In1 La16 Rh6 Sc6 (Fm-3m) by ML-r2SCAN meta-GGA => shear modulus of elasticity 17.7 GPa
Rb3Ge2Br7 (P21/c) by ML-HSE06 hybrid DFT => estimated bandgap energy 3.40 eV